Approximate values from a learned model for real and hypothetical materials (not simulated directly).

formula & space group & system & theory & remark & result \\
\hline
(01-18)-oriented rhombohedral Sr$_8$Rb$_2$Te$_9$ surface & R-3m & - & ML-r²SCAN & - & ionization potential 4.50 eV \\
Au3Cu on Si(001) & - & - & ML-r²SCAN & - & interfacial energy 0.47 J/m^2 \\
RhSn/β-Ga$_2$O$_3$(100) interface & - & - & ML-r2SCAN with HSE06 band edges & this method failed a lab check & n-type SBH 0.58 eV \\
sodium beryllium phosphate & No. 82 & - & ML-r²SCAN & - & high-frequency relative permittivity 2.35 \\
trigonal Ti$_{19}$C$_{16}$O$_4$ & P-3m1 & - & ML-r2SCAN+U & - & predicted VBM–CBM gap 0.00 eV \\
Zr$_5$Si$_3$(0001) on an AlSb(111)B substrate & - & - & ML-r2SCAN+rVV10 with HSE06 band edges & this method failed a lab check & n-type SBH 0.93 eV \\
(101)-oriented monoclinic YLaK$_2$Te$_4$ surface & P2/m & from the bulk band edges & ML-r2SCAN+rVV10 & - & ionization potential 4.65 eV \\
rhodium(III) oxide(II) & - & rhodium-site nickel (Ni$_\text{Rh}$) & ML-r2SCAN with HSE06 band edges & further charges may be stable & (+/0) donor level above the valence band 0.65 eV \\
rhombohedral GaC$_2$ & R-3m & - & ML-PBEsol & - & intrinsic resistivity at 300 K 10.1 μΩ·cm \\
Mg$_2$La/Ge(110) interface & - & - & ML-r2SCAN with HSE06 band edges & this method failed a lab check & n-type SBH 0.59 eV \\
amorphous SiO2/HfO2 with an oxide layer of 75% Te and 25% Al & - & - & ML-r²SCAN & a learned potential made the glass; this method failed a lab check; the HfO2 is largely crystalline & threshold voltage shift -0.661 V \\
Ca5TaCo6 & Immm & - & ML-r²SCAN & - & rigidity modulus 30.2 GPa \\
rhombohedral TiCa$_3$O$_5$ & R3c & - & ML-G0W0 with spin-orbit coupling & - & predicted VBM–CBM gap 5.67 eV \\
PbZrO$_3$–BaTiO$_3$ heterointerface on PrScO$_3$(001) & - & - & an ML model of a dielectric-dependent hybrid with spin–orbit coupling & this method failed a lab check & E$_v$(PbZrO$_3$) - E$_v$(BaTiO$_3$) 0.57 eV \\
Zn(0001) on MgO(110) (rock salt structure) & - & - & ML-r2SCAN+rVV10 with HSE06 band edges & - & n-type SBH 2.81 eV \\
ZnTe–Hg$_{0.0625}$Cd$_{0.9375}$S$_{0.3125}$Se$_{0.6875}$ heterointerface on ZnTe(001) & - & - & ML-HSE06 with spin–orbit coupling & this method failed a lab check & E$_c$(Hg$_{0.0625}$Cd$_{0.9375}$S$_{0.3125}$Se$_{0.6875}$) - E$_c$(ZnTe) -1.42 eV \\
Ca4Ir3Pt & P4/mmm & - & ML-r²SCAN & - & rigidity modulus 39.8 GPa \\
orthorhombic Au$_8$Ag$_4$Si & Pmm2 & neutral vacancy on the gold sublattice (V$_\text{Au}$), Au-rich & ML-r²SCAN & - & formation enthalpy 0.34 eV \\
amorphous germanium-tellurium-selenium (23 at.% Ge, 60 at.% Te and 17 at.% Se) & - & - & ML-r2SCAN+D3 & a learned potential made the glass & predicted band gap E$_g$ excluding band-tail states 1.05 eV \\
hexagonal WNiCu$_2$Se$_6$ & P6$_3$/mmc & - & ML-r2SCAN+rVV10 & - & formation energy per atom -0.24 eV/atom \\
rhombohedral SnGaAlLa & R3m & - & ML-r²SCAN & - & unscreened plasma frequency 3.86 eV \\
amorphous Si$_{27.3}$Y$_{7.3}$O$_{65.5}$ & - & - & an ML model of a learned potential & - & density 2.77 g/cm^3 \\
monoclinic Cu$_3$NaF$_7$ & C2/c & - & ML-HSE06 & - & predicted VBM–CBM gap 4.61 eV \\
amorphous Ta30La26Ge23Ba21 oxide & - & - & ML-r²SCAN & a learned potential made the glass & low-frequency dielectric constant 15.7 \\